Output of a DFT surrogate for real and hypothetical materials

Within ML-r²SCAN+rVV10 with HSE06 band edges, a rhombohedral MgB₉N(0001)/antifluorite potassium telluride (110) heterostructure is found to have a valence band offset of MgB₉N with respect to K₂Te of 1.02 eV.
Hf2AlGaB8 [Cmmm] was studied in ML-r²SCAN+rVV10, where its shear modulus equals 143 GPa.
Within ML-r²SCAN+rVV10, Al₄Se₃ [Pnnm] is found to have a predicted band-gap energy of 0.35 eV.
Within ML-r²SCAN+rVV10, the tantalum(110)/1L-antimonene contact is found to have an unrelaxed work of separation W_sep of 1.82 J m⁻².
Within ML-HSE06, amorphous Ge21Se50Te29 (remark: a learned potential made the glass) is found to have a predicted Eg excluding tail states of 1.87 eV.
Within ML-r²SCAN+rVV10 with HSE06 band edges, Fm-3m ThSe(100) on I-42m Cu2ZnSiTe4(001) (remark: this method failed a lab check) is found to have an n-type barrier height of 0.26 eV.
Within ML-r2SCAN, the (116) surface of Ca2PdO3 [P42/mmc] is found to have a valence band maximum below the vacuum level of 3.89 eV.
Within ML-r2SCAN, Ca₂Au₂In₃ [C2/m] is found to have an intraband plasma frequency of 4.80 eV.
Within an ML model of the study of a defect (r²SCAN+rVV10, against HSE06's band edges), a H interstitial defect (Hᵢ) in Bi₄As₂Se₃ [P-3m1] (remark: further charges may be stable) is found to have a defect formation energy E_f (EF at midgap, most favorable chemical potentials) of 0.91 eV.
Within ML-r2SCAN, a solid solution of magnesium in cobalt at a temperature of 450 K is found to have a free energy of grain boundary segregation of -0.55 eV.
A substitutional O impurity at the N site (O(N)) in Li₈N₂Te [I4₁md] was studied in ML-HSE06 (remark: further charges may be stable), where its acceptor ionization energy (0/−1) equals 3.08 eV.
Within ML-r²SCAN with HSE06's shift, a-Ge₃₈Si₁₆Zr₂₃S₂₃ (remark: a learned potential made the glass; this method failed a lab check) is found to have a predicted Tauc band gap of 1.49 eV.